Estimated by a model fitted to DFT

Formula & Method & Remark & Work of separation W$_{sep}$ [J/m2] \\
\hline
cubic SrTl (110) on a cubic KF (100) substrate & ML-estimated r2SCAN+rVV10 & this method failed a lab check: work of separation & 0.42 \\
cubic InSb (100) on a tetragonal MgSb$_{2}$O$_{6}$ (100) substrate & ML-estimated r2SCAN+rVV10 & - & 0.77 \\
TiSi$_{2}$ (010) [Fddd] on a hexagonal Pm (0001) substrate & ML-estimated r2SCAN+rVV10 & - & 2.67 \\
K (110)–rock salt-structured VN (001) interface & ML-estimated r2SCAN+rVV10 & this method has passed no lab check, and failed one on pairs that react & 0.66 \\
cubic NbIr$_{3}$ (110) on a cubic Al (110) substrate & ML-estimated r2SCAN+rVV10 & - & 6.33 \\
tetragonal ZrH$_{2}$ (112) on a trigonal La$_{2}$O$_{2}$Se (01-11) substrate & ML-estimated r2SCAN+rVV10 & this method failed a lab check: work of separation & 1.28 \\
I4/mmm HfH2(112) on P2/c MgWO4(010) & ML-estimated r2SCAN+rVV10 & this method failed a lab check: work of separation & 1.61 \\
cubic InAs (110) on a rhombohedral NaInSe$_{2}$ (10-14) substrate & ML-estimated r2SCAN+rVV10 & - & 0.47 \\
Pt$_{3}$Sn (111)–TiO$_{2}$ (110) (brookite type) interface & ML-estimated r2SCAN+rVV10 & this method failed a lab check: a work of adhesion's change between two substrates & 0.91 \\
Rh (111)–Al$_{2}$O$_{3}$ (11−20) (corundum type) interface & ML-estimated r2SCAN+rVV10 & this method failed a lab check: a work of adhesion's change between two substrates & 1.68 \\
cubic Cr (110) on a hexagonal Lu (10-10) substrate & ML-estimated r2SCAN+rVV10 & - & 3.34 \\
tetragonal Nb$_{5}$Se$_{4}$ (110) on a hexagonal NbN (10-10) substrate & ML-estimated r2SCAN+rVV10 & - & 1.13 \\
Cmcm Hf3AlN(021) on Pm-3m SrTl(110) & ML-estimated r2SCAN+rVV10 & - & 1.98 \\
P63/mmc Os(10-10) on Fm-3m GeTe(100) & ML-estimated r2SCAN+rVV10 & this method failed a lab check: work of separation & 2.87 \\
R-3m RbYS2(0001) on R-3m RbNdS2(0001) & ML-estimated r2SCAN+rVV10 & - & 1.11 \\
P63/mmc Nb2AlC(0001) on P-6m2 WC(10-11) & ML-estimated r2SCAN+rVV10 & - & 5.46 \\
Fd-3m ZrW2(100) on Pnma Sr2Sn(001) & ML-estimated r2SCAN+rVV10 & this method failed a lab check: work of separation & 2.05 \\
hexagonal Nb$_{4}$AlC$_{3}$ (0001) on an orthorhombic SrNbO$_{3}$ (010) substrate & ML-estimated r2SCAN+rVV10 & - & 2.59 \\
cubic NbO (100) on a hexagonal TaSi$_{2}$ (0001) substrate & ML-estimated r2SCAN+rVV10 & - & 4.23 \\
cubic LaNi$_{2}$ (100) on a tetragonal AgYTe$_{2}$ (001) substrate & ML-estimated r2SCAN+rVV10 & this method failed a lab check: work of separation & 1.54 \\
Zr (0001)–W-terminated CuAl2-structured W$_{2}$B (001) interface & ML-estimated r2SCAN+rVV10 & this method has passed no lab check, and failed one on pairs that react & 5.02 \\
cubic FeCo (110) on a cubic InAs (110) substrate & ML-estimated r2SCAN+rVV10 & this method failed a lab check: work of separation & 2.1 \\
P63/m Nb3Se4(11-20) on R-3m RbHoO2(0001) & ML-estimated r2SCAN+rVV10 & this method failed a lab check: work of separation & 0.54 \\
Pt (111)–MgB-terminated aluminium diboride-structured MgB$_{2}$ (10−14) interface & ML-estimated r2SCAN+rVV10 & this method has passed no lab check, and failed one on pairs that react & 3.75 \\